Properties predicted by machine learning for real and hypothetical materials:

NbSb (Pnma, No. 62) / ML-r2SCAN / spectral width of the indefinite-permittivity range 0.000 eV
Ag5ZnScZr2 (I4/mmm, No. 139) / ML-r2SCAN / spectral width of the indefinite-permittivity range 0.000 eV
Y7Pt2Se2 (Imm2) / ML-r2SCAN / spectral width of the indefinite-permittivity range 0.000 eV
CuAl11Ba (C2/m, No. 12) / ML-r2SCAN / spectral width of the indefinite-permittivity range 0.000 eV
LaSc3Al8 (R3m) / ML-r2SCAN / spectral width of the indefinite-permittivity range 0.000 eV
ScTh2N (R-3m) / ML-r2SCAN / spectral width of the indefinite-permittivity range 0.000 eV
Ta2ZrC3 (Fddd, No. 70) / ML-r2SCAN / spectral width of the indefinite-permittivity range 0.000 eV
In2N2F (I4/mmm, No. 139) / ML-r2SCAN / spectral width of the indefinite-permittivity range 0.709 eV
Ga3PdHf4 (Pmm2, No. 25) / ML-r2SCAN / spectral width of the indefinite-permittivity range 0.000 eV
Ga3ZnMn3YSi6 (P21/c, No. 14) / ML-r2SCAN / spectral width of the indefinite-permittivity range 0.000 eV
RhCoSrGe2 (P4/nmm, No. 129) / ML-r2SCAN / spectral width of the indefinite-permittivity range 0.000 eV
Bi6Ca3Sr2Sb2 (P4/mbm, No. 127) / ML-r2SCAN+rVV10 / spectral width of the indefinite-permittivity range 0.270 eV
Au2RuTaB (P4/mmm, No. 123) / ML-r2SCAN / spectral width of the indefinite-permittivity range 0.000 eV
RhMnCa (Imma, No. 74) / ML-r2SCAN / spectral width of the indefinite-permittivity range 0.000 eV
Sc17Ga2Ge7Ru (I4mm) / ML-r2SCAN / spectral width of the indefinite-permittivity range 0.000 eV
La2MnGa2Si2Ni3 (Cmm2, No. 35) / ML-r2SCAN / spectral width of the indefinite-permittivity range 0.000 eV
La2SrCaPd (P4/mmm) / ML-r2SCAN / spectral width of the indefinite-permittivity range 0.000 eV
Ti9SnSb2 (P4/mmm) / ML-r2SCAN / spectral width of the indefinite-permittivity range 0.000 eV
SnAu3Ba4 (Pmm2, No. 25) / ML-r2SCAN / spectral width of the indefinite-permittivity range 0.000 eV
Ca2Ta3Ga3Ge2Ir2Ru4 (Cm) / ML-r2SCAN / spectral width of the indefinite-permittivity range 0.000 eV
Nb2Ti3HfO4 (C2/m, No. 12) / ML-r2SCAN / spectral width of the indefinite-permittivity range 0.003 eV
InZn3Mg2Ca3 (Amm2, No. 38) / ML-r2SCAN / spectral width of the indefinite-permittivity range 0.000 eV
RhLa2CaBa (P4/mmm, No. 123) / ML-r2SCAN / spectral width of the indefinite-permittivity range 0.000 eV
BiSc6Ag (P4/mmm, No. 123) / ML-r2SCAN / spectral width of the indefinite-permittivity range 0.000 eV
AgMo2Zr3 (P4/mmm, No. 123) / ML-r2SCAN / spectral width of the indefinite-permittivity range 0.000 eV
Al14GaMg (Amm2, No. 38) / ML-r2SCAN / spectral width of the indefinite-permittivity range 0.000 eV
Ga4V5Ca2 (Fmmm, No. 69) / ML-r2SCAN / spectral width of the indefinite-permittivity range 0.000 eV
Ag2Ga13Mg2Hf3 (I-42m, No. 121) / ML-r2SCAN / spectral width of the indefinite-permittivity range 0.000 eV
B2RuSb2 (C2/m, No. 12) / ML-r2SCAN / spectral width of the indefinite-permittivity range 0.001 eV
HfMg9Al7Cu7 (P-4m2) / ML-r2SCAN / spectral width of the indefinite-permittivity range 0.000 eV
W2TiTa6 (C2/m, No. 12) / ML-r2SCAN / spectral width of the indefinite-permittivity range 0.000 eV
ZrCoAu2 (Pmmn) / ML-r2SCAN / spectral width of the indefinite-permittivity range 0.000 eV